Crystal & Symmetry & Method & Result \\
\hline
Ga₀.₇₅In₀.₂₅Sb–In₀.₅Al₀.₅As₀.₄₃₇₅Sb₀.₅₆₂₅ heterointerface on a (001) In₀.₁₂₅Al₀.₈₇₅Sb substrate & - & ML-HSE06+SOC & estimated band gap of In₀.₂₅Ga₀.₇₅Sb 0.307 eV \\
AtCu2Si2 & P63mc & ML-r²SCAN & speed of sound (transverse waves) 1.96 km/s \\
GaSn₂Pd₆Pt & P6₃22 & ML-r²SCAN & theoretical density 11.6 g/cm3 \\
AgNbTeO₆ & P-31c & ML-r²SCAN & DOS effective mass md* of the conduction band 1.24 m_0 \\